Q: What does ML-r2SCAN give for the (001) surface of Ti2TaCN2 (P4/nmm)?
A: The E_surf is 1.42 J m⁻².

Task: estimate the ML-r2SCAN result for a (10-12)-oriented surface of Ta17Al3C10 (#164).
Answer: E_surf 2.78 J m⁻²

Task: estimate the ML-r2SCAN result for the (014) surface of WV4N4 (P21/m).
Answer: E_surf 2.08 J m⁻²

Task: estimate the ML-r2SCAN result for the (100) surface of Na2O (Ibam).
Answer: E_surf 0.49 J m⁻²

Task: estimate the ML-r²SCAN+rVV10 result for a (10-10)-oriented surface of La3MoAs5 (#193).
Answer: E_surf 0.87 J m⁻²

Q: What does ML-r²SCAN+rVV10 give for a (20-1)-oriented surface of BaCaBi4 (#8)?
A: The E_surf is 0.51 J m⁻².

Task: estimate the ML-r2SCAN result for the (11-1) surface of ZnHg2NiO4 (P2/c).
Answer: E_surf 0.51 J m⁻²

Task: estimate the ML-r²SCAN+rVV10 result for a (110)-oriented surface of CsCuAlSb2 (#62).
Answer: E_surf 0.42 J m⁻²